Surrogate-model predictions

Formula  Theory  Work of separation [J/m²]
hexagonal WB2(0001)/C15 YPt2(110) interface  surrogate r²SCAN+rVV10  4.38
cubic PtSn2(110)/cubic VH2(111) interface  surrogate r²SCAN+rVV10  1.21
cubic LaRh2(111)/cubic ZrIr3(100) interface  surrogate r²SCAN+rVV10  3.79
Pm-3m LaSn3(100) on P4/nmm TaMoN(001)  surrogate r²SCAN+rVV10  1.44